Predictions of a model fitted to DFT for known or invented materials (not first-principles results)

Formula, Space group, Functional, Shear modulus [GPa]
monoclinic CuAlSn2P4, Pc, ML-r2SCAN+rVV10, 44.3
triclinic Pt12P2H5, P-1, ML-r2SCAN, 48.6
monoclinic Li2B3O4N, Pm, ML-r2SCAN, 122
MnNiIr6, R-3m, ML-r2SCAN, 168
tetragonal Ag2GaScS4, I-4, ML-r2SCAN+rVV10, 11.6
cubic Li7Al24VN32, P-43m, ML-r2SCAN, 106
triclinic Al2GeS, P-1, ML-r2SCAN, 33.5
orthorhombic Mg2Zr3Ta3Al3W3, Imma, ML-r2SCAN, 65
Ga12SbN11, P-43m, ML-r2SCAN+rVV10, 92
tetragonal MnNi2, I4/mmm, ML-r2SCAN, 83
monoclinic TeWO6, Pc, ML-r2SCAN+U, 93
tetragonal Ba8Bi5Ga, I-4, ML-PBEsol, 13.7
Ru4C, R-3m, ML-r2SCAN, 181
orthorhombic In2Te5Se4, Cmcm, ML-r2SCAN, 8.9
orthorhombic CaPd5Ge2, Pnma, ML-r2SCAN, 36.1
orthorhombic K2NaAlP2, Ibam, ML-r2SCAN, 18.0